Estimates from a network trained on simulations:

- VSe2/monolayer SnSe junction: ML-r²SCAN+rVV10 with HSE06 band edges (remark: this method failed a lab check) n-type barrier height 1.46 eV
- Ti (10-11)/monolayer arsenene junction: ML-r²SCAN+rVV10 with HSE06 band edges (remark: this method failed a lab check) n-type barrier height 1.26 eV
- HfSiS/monolayer InSe junction: ML-r²SCAN+rVV10 with HSE06 band edges (remark: this method failed a lab check) n-type barrier height 0.63 eV
- monolayer SnSe2 on Td-WTe2: ML-r²SCAN+rVV10 with HSE06 band edges (remark: this method failed a lab check) n-type barrier height 0.21 eV